Surrogate-model predictions

ML-HSE run on rhombohedral LaAlO3 (R-3c), diffusion of interstitial Pd, q = 0 finished: migration barrier = 1.09 eV
estimated r²SCAN run on wurtzite AlN (P63mc), diffusion of interstitial Hf, q = +4 finished: migration barrier = 2 eV